Properties predicted by machine learning for materials that may not exist.

crystal & space group & system & theory & ionization energy [eV] \\
\hline
trigonal Cs2Sr4Te5 & P-3m1 & (01-13) face, from the bulk band edges & ML-HSE06 & 4.40 \\
tetragonal Ba5Sb3F & I4/mcm & (1 1 2) face, from the bulk band edges & ML-r²SCAN+rVV10 & 2.25 \\